These calculated values have been blurred a little, so none is exact

- monoclinic hafnium(IV) oxide, Ba–vacancy complex (BaHf–VO): approximate hybrid DFT (HSE06) E_bind for Ba_Hf^{-2} + V_O^{+2} -> (Ba_Hf–V_O)^{0} (energy cost of separating the pair) 3 eV